We study TeAsCl3F6, whose ML-estimated thermal conductivity is 0.61 W/m·K.
IIRC the ML-estimated total thermal conductivity of hafnium zirconium oxide (HfZr$_2$O$_6$) is around 0.047 W/(cm K).
The room-temperature ML-estimated thermal conductivity k for Ca$_{2.95}$Fe$_{0.05}$As$_2$Si$_3$O$_{12}$K$_{0.28}$ is approximately 4.6 W/(m K).
nickel tin sulfide (NiSnS) exhibits an ML-estimated thermal conductivity λ of 6.1 W/(m K).
Slide 4: Tl3PO3 at a glance
ML-estimated room-temperature thermal conductivity: 0.29 W/(m K)
hafnium sulfide (HfS$_5$) is described by an ML-estimated thermal conductivity of 0.30 W/(cm K).
It is known that K$_2$Co$_2$S$_3$O$_{12}$ has an ML-estimated thermal conductivity of 2.51 W/(m K).
GeCdAsP is associated with an ML-estimated thermal conductivity k of 0.0477 W/(cm K).
As for barium gallium tin oxide (Ba$_{10}$Ga$_2$Sn$_3$O$_7$), its ML-estimated thermal conductivity λ is 0.401 W/(m K).